{"compound": "Se50Te44Si6 glass", "method": "an ML model of a learned potential", "mass density ρm [g cm⁻³]": 4.77}
{"compound": "Na2BeSiSe4", "space_group": "No. 7", "system": "aluminum substituting for beryllium (Al_Be)", "method": "ML-r²SCAN+rVV10 with HSE06 band edges", "remark": "further charges may be stable", "(+/0) charge transition level above the VBM [eV]": 2.79}
{"compound": "Zr6Ni7Ga16", "space_group": "Fm-3m", "system": "(111) surface", "method": "ML-GGA-PBEsol", "surface energy per unit area [J/m^2]": 1.66}
{"compound": "BiB3O6 (BiBO)", "space_group": "No. 72", "system": "oxygen monovacancy (V_O)", "method": "ML-r²SCAN with HSE06 band edges", "remark": "further charges may be stable", "(0/-) charge transition level above the VBM [eV]": 4.25}
{"compound": "IrSn2/3C-SiC(100) metal-semiconductor junction", "method": "ML-r²SCAN with HSE06 band edges", "remark": "this method failed a lab check", "n-type barrier height [eV]": 0.75}
{"compound": "(010)-oriented Hg2Ga4GeSiAs8 surface", "space_group": "No. 6", "method": "ML-r²SCAN", "surface energy per unit area [J/m^2]": 0.52}
{"compound": "CaGaAlS4", "space_group": "No. 63", "method": "ML-r²SCAN", "predicted energy band gap [eV]": 2.07}
{"compound": "TiAu4", "space_group": "I4/m", "method": "ML-MS2", "heat of formation [eV/atom]": -0.30}